| Compound | Theory | Unrelaxed work of separation [J/m²] |
|---|---|---|
| single-layer WSSe (Se side down) supported on Zn(10$\bar{1}$0) | ML-r2SCAN+rVV10 | 0.4 |
| single-layer Bi$_2$Te$_3$ supported on Pb(100) | ML-r2SCAN+rVV10 | 0.4 |
| single-layer HfS$_2$ supported on Os(0001) | ML-r2SCAN+rVV10 | 1.4 |
| single-layer WSi$_2$N$_4$ supported on Mg(0001) | ML-r2SCAN+rVV10 | 0.2 |
| monolayer BiOBr on Cu(111) | ML-r2SCAN+rVV10 | 0.4 |
| single-layer α-In$_2$Se$_3$ (tetrahedral In down) supported on Ti(10$\bar{1}$0) | ML-r2SCAN+rVV10 | 6.3 |
| single-layer WSSe (Se side down) supported on Ag(100) | ML-r2SCAN+rVV10 | 0.7 |
| single-layer MoS$_2$ supported on Cu(111) | ML-r2SCAN+rVV10 | 1.0 |